ML-r2SCAN+rVV10 with HSE06 band edges predicts that Sr on Co's site in Ba2Co2Te3S (space group C2) (in the growth that favours it most) (remark: further charges may be stable) has a formation energy with Fermi level in mid gap of 2.2 eV.